These calculated values have been blurred a little, so none is exact

* monoclinic HfO2, calcium replacing a hafnium atom paired with titanium at a hafnium site: approximate HSE06 binding energy (positive if they attract) (Fermi level at mid-gap) 0.58 eV
* A-type La2O3, Hf on La's site next to N on O's site: approximate HSE06 defect-pair binding energy for Hf_La(-1) + N_O(-1) → Hf_La–N_O(-2) 0.11 eV